formula  space group  theory  spin polarisation of current [%]
LiYHfIn4Cu2  P-1  ML-r²SCAN  2
rhombohedral Zr2V3W  R-3m, no. 166  ML-r²SCAN  2
trigonal NiZr2Te4  P-3m1, no. 164  ML-r2SCAN+rVV10  3
SrCaCuAs2  Cmc21  ML-r²SCAN  -6
trigonal Lu2Hg2AsIr6O21  P-3m1, no. 164  ML-r2SCAN+rVV10  -14
cubic Mn2NbGa  Fm-3m, no. 225  ML-r²SCAN  53
Co4Sn2PdAu2N  R-3m  ML-r²SCAN  36
orthorhombic Ba2ScV  Cmcm, no. 63  ML-r2SCAN+rVV10  1
tetragonal Zr2ScNi9  P4/mmm, no. 123  ML-r²SCAN  -5
tetragonal Fe2Os2NiIrAl2  P-4m2, no. 115  ML-r²SCAN  50
monoclinic Nb7Ru6B8  Pc, no. 7  ML-r²SCAN  -3
trigonal MnRhIrO6  P-31c, no. 163  ML-r2SCAN+U  99
tetragonal Mn3RhSi12  P4/mmm, no. 123  ML-r²SCAN  -11
monoclinic LiYb2MnCoSi6  P21/c, no. 14  ML-r²SCAN  16
NiAu3  P3  ML-r²SCAN  39
cubic LaRuSi3  Pm-3m, no. 221  ML-r²SCAN  8
rhombohedral Sc4Ni2IrGa  R-3m, no. 166  ML-r²SCAN  12
cubic HfCrMoRu  F-43m, no. 216  ML-r²SCAN  -14
monoclinic Ca8FeNi3O16  C2/m, no. 12  ML-r2SCAN+U  98
tetragonal Cu3Mg2Fe  P4/mmm, no. 123  ML-r²SCAN  47
cubic La2In6Ru  Fm-3m, no. 225  ML-r²SCAN  -2
monoclinic Ba3SrNi2  C2/m, no. 12  ML-r2SCAN+rVV10  2
triclinic Sc49Ni30Pt  P-1, no. 2  ML-r²SCAN  2
PtCo5Ga6  Cmmm  ML-r²SCAN  25
Cu15Zn4Ga  P4/mmm  ML-r²SCAN  22
orthorhombic Ni2PtUO8  Cmmm, no. 65  ML-r2SCAN+U  100
tetragonal ScNiMn2C  P4/mmm, no. 123  ML-r²SCAN  11
Sr4InGa3Ni12Ge4  P4/mmm  ML-r²SCAN  16
Fe3FPt12  P4/mmm  ML-r²SCAN  21
orthorhombic Sr2Ni9Zn  Cmmm, no. 65  ML-r²SCAN  25
CrGaAs3  P21/m  ML-r²SCAN  4
rhombohedral Mg2La3Co4MnO15  R3m, no. 160  ML-r2SCAN+U  96